{"formula": "amorphous Ge18S10Se65Si7", "xc": "an ML model of a learned potential", "density [g/cm³]": 3.5}
{"formula": "amorphous Ge33S42Si25", "xc": "an ML model of a learned potential", "density [g/cm³]": 2.8}
{"formula": "amorphous Si86Y6Sr5Al3 oxide", "xc": "an ML model of a learned potential", "density [g/cm³]": 2.5}
{"formula": "amorphous Si0.65Hf0.18Y0.1Ti0.07O1.95", "xc": "an ML model of a learned potential", "density [g/cm³]": 3.3}
{"formula": "amorphous Ga7Se32Si23Te38", "xc": "an ML model of a learned potential", "density [g/cm³]": 4.1}
{"formula": "amorphous GeLaScTiOxNy (Ge:La:Sc:Ti = 58:20:14:8, O:N = 72:28)", "xc": "an ML model of a learned potential", "density [g/cm³]": 4.6}
{"formula": "amorphous Ta0.5Ti0.4Si0.1O2.25", "xc": "an ML model of a learned potential", "density [g/cm³]": 5.3}
{"formula": "amorphous LaAlScOxNy (La:Al:Sc = 50:40:10, O:N = 87:13)", "xc": "an ML model of a learned potential", "density [g/cm³]": 4.9}
{"formula": "amorphous Ga68Te32", "xc": "an ML model of a learned potential", "density [g/cm³]": 5.0}
{"formula": "amorphous Y0.34Al0.33Si0.27Ti0.06O1.665", "xc": "an ML model of a learned potential", "density [g/cm³]": 3.6}
{"formula": "amorphous LaSiOxNy (La:Si = 64:36, O:N = 63:37)", "xc": "an ML model of a learned potential", "density [g/cm³]": 5.3}
{"formula": "amorphous As54S46", "xc": "an ML model of a learned potential", "density [g/cm³]": 3.3}
{"formula": "amorphous Ga47Se53", "xc": "an ML model of a learned potential", "density [g/cm³]": 4.5}
{"formula": "amorphous Ga8Ge7Sb30Se9Si46", "xc": "an ML model of a learned potential", "density [g/cm³]": 4.6}
{"formula": "amorphous Si0.73La0.27O1.865", "xc": "an ML model of a learned potential", "density [g/cm³]": 3.4}
{"formula": "amorphous As46Ge4S9Se41", "xc": "an ML model of a learned potential", "density [g/cm³]": 4.1}